Surrogate-model predictions

Task: estimate the ML-estimated r2SCAN+rVV10 result for chromium tetraboride (100) on top of AlGaAs₂(001) [zincblende (100)] (remark: this method failed a lab check: work of separation).
Answer: work of separation 3.16 J/m²

Q: What does ML-estimated r2SCAN+rVV10 give for SrAg₅(112̄1) on top of rhombohedral gallium oxide (011̄2) (remark: this method failed a lab check: work of separation)?
A: The work of separation is 1.41 J/m².

Q: What does ML-estimated r2SCAN+rVV10 give for HgIn(101̄4) on top of Ba₃Nb₂O₈(011̄5) (remark: this method failed a lab check: work of separation)?
A: The work of separation is 0.59 J/m².

Q: What does ML-estimated r2SCAN+rVV10 give for Pd₄Se(001) on top of fcc cobalt(100)?
A: The work of separation is 3.38 J/m².

Task: estimate the ML-estimated r2SCAN+rVV10 result for Ti₂InN(0001) on top of HoHg(110).
Answer: work of separation 3.15 J/m²

Task: estimate the ML-estimated r2SCAN+rVV10 result for lanthanum monosulfide (100) on top of yttrium diboride (112̄0).
Answer: work of separation 1.52 J/m²

Q: What does ML-estimated r2SCAN+rVV10 give for Nb₃S₄(101̄0) on top of Ir₂Si(010)?
A: The work of separation is 2.43 J/m².

Q: What does ML-estimated r2SCAN+rVV10 give for iridium monosilicide (010) on top of aluminum nitride (0001)A (remark: this method failed a lab check: work of separation)?
A: The work of separation is 2.97 J/m².